# Learned estimates of DFT results (not first-principles results)

Q: What does ML-r2SCAN meta-GGA give for the (110) facet of MnLa4Al3 (space group Im-3m)?
A: The E_surf is 0.90 J m-2.

Task: estimate the ML-r2SCAN+rVV10 result for a neutral vacancy on the Se sublattice in MgCd2HgAs2Se7 (space group Ccc2) (at the Se-rich extreme).
Answer: defect formation energy 1.41 eV

Q: What does ML-r2SCAN with HSE06 band edges give for the 6H-SiC(0001)–ZrNi interface (remark: this method failed a lab check)?
A: The φBn is 0.88 eV.

Q: What does ML-r2SCAN+U+rVV10 give for Cs2MnBr4 (space group P21/m)?
A: The ΔEf is -1.73 eV/atom.

Task: estimate the ML-r2SCAN with HSE06 band edges result for Er on Sc's site in BiSc(BO3)2 (space group R-3) (in the growth that favours it most) (remark: further charges may be stable).
Answer: formation energy with the Fermi level at midgap 0.20 eV

Task: estimate the ML-HSE06 hybrid DFT result for the (121) facet of Li2AlBO4 (space group I-4) (from the bulk band edges).
Answer: valence band maximum below the vacuum level 8.18 eV

Task: estimate the ML-r2SCAN, quasi-harmonic to first order result for Al2VCr3B12 (space group Fm-3m).
Answer: r2SCAN-calculated average linear thermal expansivity at T = 300 K 6.9 ×10⁻⁶ K⁻¹

Task: estimate the ML-r2SCAN meta-GGA result for Mg2Co5B4 (space group Pbam).
Answer: G 128 GPa

Task: estimate the ML-r2SCAN+U result for V5Zn9Co6O30 (space group C2).
Answer: estimated VBM–CBM gap 1.51 eV

Task: estimate the ML-r2SCAN meta-GGA result for a neutral vacancy on the N sublattice in La2GaN (space group R3m) (at the N-rich extreme).
Answer: defect formation energy 3.43 eV

Q: What does ML-r2SCAN+rVV10 with HSE06 band edges give for Cmce P(010) on I4/mmm RbAgO(101)?
A: The Ev(P) - Ev(RbAgO) is 0.73 eV.

Task: estimate the ML-r2SCAN meta-GGA result for CCl2F2 (space group Fdd2) (at 300 K).
Answer: lattice thermal conductivity without isotope scattering 0.78 W m-1 K-1